ML-r²SCAN+rVV10 gives amorphous Ge27Te39S34 (at.%) (remark: a learned potential made the glass) a Young modulus of 18.6 GPa.

ML-r2SCAN predicts that amorphous Ni71Hf7B22 (at.%) (remark: a learned potential made the glass; the modulus is about 15% above a fully relaxed glass's) has a Young modulus of 141 GPa.

ML-r²SCAN+rVV10 predicts that amorphous ZnO–In2O3–WO3 (79.1 mol% ZnO, 9.9 mol% In2O3, 11 mol% WO3) (remark: a learned potential made the glass) has a Young modulus of 89 GPa.

ML-r²SCAN+rVV10 predicts that amorphous Si0.96Zr0.04O1.45N0.36 (remark: a learned potential made the glass) has a Young modulus of 97 GPa.

ML-r²SCAN+rVV10 gives amorphous Ba49Nb41Sr10 oxynitride with 54% N (remark: a learned potential made the glass) a Young modulus of 49.5 GPa.

ML-r²SCAN+rVV10 predicts that amorphous Ta46Mg41In13 oxide (remark: a learned potential made the glass) has a Young modulus of 110 GPa.

ML-r²SCAN+rVV10 predicts that amorphous Hf0.77La0.23O1.02N0.58 (remark: a learned potential made the glass) has a Young modulus of 132 GPa.

ML-r²SCAN+rVV10 gives amorphous Si51Y25B16Al8 oxynitride with 25% N (remark: a learned potential made the glass) a Young modulus of 103 GPa.

ML-r²SCAN+rVV10 gives amorphous La2O3–TiO2 (70.9 mol% La2O3, 29.1 mol% TiO2) (remark: a learned potential made the glass) a Young modulus of 83 GPa.

ML-r²SCAN+rVV10 predicts that amorphous In16Sb45Te39 (at.%) (remark: a learned potential made the glass) has a Young modulus of 27.0 GPa.

ML-r²SCAN+rVV10 gives amorphous Cu80Zr20 oxynitride with 43% N (remark: a learned potential made the glass) a Young modulus of 89 GPa.

ML-r²SCAN+rVV10 gives amorphous SiO2–Nb2O5 (92.5 mol% SiO2, 7.5 mol% Nb2O5) (remark: a learned potential made the glass) a Young modulus of 62 GPa.